## Y3Al15In2 in R3m, (11-20) surface
ML-r2SCAN+rVV10 results
specific surface energy: 1.06 J m⁻²

## triclinic Ca4Tl5Ir2I3O21 in P-1
ML-r2SCAN meta-GGA results
electron band mass: 4.8 m₀